Wherever a method is named below, the value is a machine-learned estimate of what it would give, not a calculation or measurement. Some random noise has been added.

We consider an extra Mn atom between lattice sites at the interface between amorphous TiO2 and Si(001) (remark: an idealized interface; a learned potential made the glass), for which the surrogate r2SCAN best-site segregation energy (interface minus semiconductor interior) is 0.19 eV.
According to surrogate r2SCAN, the dopant segregation energy (best interface site relative to the semiconductor interior, negative if the interface is preferred) for the ZrRh3 (relaxed from COD 1539035)/Si(001) heterointerface hosting Sb occupying one Si site (remark: an idealized interface) equals -0.7 eV.
Using surrogate r2SCAN, we find that the segregation energy (final minus initial energy as the dopant leaves the semiconductor interior for the best interface site) for the Ta interstitial at the junction of ScRh3 (relaxed from COD 2310176) and Si(110) (remark: an idealized interface) is -3.35 eV.
Entry for the Au_i defect at the buried interface of Ni3Ge (Cu3Au type)-covered Si(110) (remark: an idealized interface): surrogate r2SCAN dopant segregation energy (best interface site relative to the semiconductor interior, negative if the interface is preferred) = about -2.5 eV.
Within surrogate r2SCAN, the segregation energy per atom (most stable interface position minus a position inside the semiconductor) for vanadium at an interstitial site at the buried interface of amorphous SiO2-covered Ge(001) (remark: an idealized interface; a learned potential made the glass) comes to -2.5 eV.
In the surrogate r2SCAN description of the FeGe/Ge(110) heterointerface hosting Li at an interstitial site (remark: an idealized interface), the bulk-to-interface segregation energy is about -1.2 eV.
What does surrogate r2SCAN give for the bulk-to-interface transfer energy (dopant energy at the best interface site minus that in the semiconductor) of a single Li interstitial placed at the ZrGe-on-Si(111) interface (remark: an idealized interface)? about -0.38 eV.
